Neural-network predictions for real and hypothetical materials (not simulated directly):

Within ML-r2SCAN with HSE06 band edges, a substitutional Li impurity at the Cd site in cadmium sulfide [F-43m] (in the growth limit that most favours this defect) (remark: further charges may be stable) is found to have a defect formation energy at mid-gap of 0.42 eV.